1. RuPb [#198]: ML-DFT-HSE06 predicted bandgap 0.0 eV
2. LiTm2PS2 [P-3m1]: ML-G0W0 with spin-orbit coupling (remark: 4f levels left out) predicted bandgap 1.4 eV
3. Na8Mn16Al7FeO48 [#12]: ML-PBE0 predicted bandgap 3.8 eV
4. Li3SF7 [#8]: ML-DFT-HSE06 predicted bandgap 6.2 eV
5. Ba2Ti3Se8 [#12]: ML-DD-r²SCANH with spin-orbit coupling predicted bandgap 1.2 eV
6. Zr2SeS2 [#12]: ML-DFT-HSE06 predicted bandgap 0.0 eV
7. ZrPdO4 [P43212]: ML-DFT-HSE06 predicted bandgap 2.6 eV
8. Hf15IrO32 [#1]: ML-DFT-HSE06 predicted bandgap 2.2 eV
9. IrAu15As16 [#217]: ML-DFT-HSE06 predicted bandgap 0.0 eV
10. Si4As4C7 [#1]: ML-HSE06+D3 predicted bandgap 1.5 eV
11. Zn8Cd7Ga16GeP32 [P1]: ML-HSEsol predicted bandgap 1.2 eV
12. BaCoP [P213]: ML-DFT-HSE06 predicted bandgap 0.0 eV
13. In6RhO12 [#148]: ML-DFT-HSE06 predicted bandgap 1.5 eV
14. Rb3V3Si2P3H3O22 [#9]: ML-DFT-HSE06 predicted bandgap 3.6 eV
15. Li2Ag2NpS4 [#12]: ML-DFT-HSE06 predicted bandgap 1.9 eV
16. Ca2ScIn2AlO8 [#26]: ML-DFT-HSE06 predicted bandgap 4.4 eV
17. PdZrF6 [#148]: ML-DFT-HSE06 predicted bandgap 4.5 eV
18. Ca7PdMn16F48 [#143]: ML-DFT-HSE06 predicted bandgap 3.0 eV
19. K3LaCr2S6 [#12]: ML-DFT-HSE06 predicted bandgap 2.7 eV
20. Cs2SiS3 [#12]: ML-evGW0 predicted bandgap 5.5 eV
21. Au6Ru2P [#12]: ML-DFT-HSE06 predicted bandgap 0.0 eV
22. Mg2Ir2PtO11 [#36]: ML-DFT-HSE06 predicted bandgap 0.4 eV
23. SiBrCl2 [#12]: ML-G0W0 with spin-orbit coupling predicted bandgap 7.6 eV
24. YTh2GeAl4 [#43]: ML-DFT-HSE06 predicted bandgap 0.0 eV
25. elpasolite K2NaLuF6: ML-DD-RSH-CAM with spin-orbit coupling predicted bandgap 11.2 eV
26. Sr4Sc4Ag4Te3Se9 [P212121]: ML-DFT-HSE06 predicted bandgap 1.6 eV
27. B20H18O8 [#63]: ML-DFT-HSE06 predicted bandgap 5.6 eV
28. RuSb16S7O56 [P21/m]: ML-DFT-HSE06 predicted bandgap 1.7 eV
29. Nb2AsS10 [#18]: ML-DFT-HSE06 predicted bandgap 2.1 eV
30. Ti3GeO8 [#115]: ML-DFT-HSE06 predicted bandgap 3.6 eV
31. Li3Ti4Ir4CuSi4 [#215]: ML-DFT-HSE06 predicted bandgap 1.4 eV
32. Sr4Ge2O [#11]: ML-DFT-HSE06 predicted bandgap 0.0 eV